Machine-learning estimates, not calculations

| Crystal | Theory | Remark | Interfacial work of separation [J m-2] |
|---|---|---|---|
| hexagonal LiPd(10-11) on rhombohedral Sb₂TeSe₂(0001) | ML-estimated r2SCAN+rVV10 | this method failed a lab check: work of separation | 1.26 |
| Pm-3m LuPd(100) on Pnma TiSi(001) | ML-estimated r2SCAN+rVV10 | - | 2.78 |
| Cmcm ScGe(001) on Fm-3m Au(110) | ML-estimated r2SCAN+rVV10 | - | 2.52 |
| trigonal SrSb₂O₆(10-12) on orthorhombic Bi₂GeO₅(100) | ML-estimated r2SCAN+rVV10 | - | 1.75 |
| P4/mmm NbRu(101) on F-43m CdS(100) | ML-estimated r2SCAN+rVV10 | this method failed a lab check: work of separation | 2.34 |
| α-W(110) on orthorhombic CaCl₂(100) | ML-estimated r2SCAN+rVV10 | this method failed a lab check: work of separation | 0.67 |
| R3m RbIO3(11-20) on Fm-3m NaF(100) | ML-estimated r2SCAN+rVV10 | - | 0.34 |
| TaN(10-10) [P-6m2] on trigonal IrGe₄(10-11) | ML-estimated r2SCAN+rVV10 | - | 0.9 |
| trigonal Ho₂O₂Se(01-11) on trigonal ThCu₂P₂(10-11) | ML-estimated r2SCAN+rVV10 | - | 1.17 |
| hexagonal Ta₃AlC₂(0001) on trigonal Rb₂PtC₂(10-10) | ML-estimated r2SCAN+rVV10 | this method failed a lab check: work of separation | 0.56 |
| trigonal ZrSe₂(0001) on hexagonal WSe₂(0001) | ML-estimated r2SCAN+rVV10 | - | 0.3 |
| orthorhombic MoP₂(010) on B2 YAg(100) | ML-estimated r2SCAN+rVV10 | - | 3.32 |
| fcc Co(100) on orthorhombic Co₂Si(100) | ML-estimated r2SCAN+rVV10 | - | 4.46 |
| cubic ScPd₃(110) on MoSi2-type TaNi₂(110) | ML-estimated r2SCAN+rVV10 | - | 4.13 |
| fcc Pt(100) on rhombohedral RbErS₂(10-14) | ML-estimated r2SCAN+rVV10 | this method failed a lab check: work of separation | 1.53 |
| tetragonal Ti₅Se₄(100) on cubic LaH₂(111) | ML-estimated r2SCAN+rVV10 | - | 0.84 |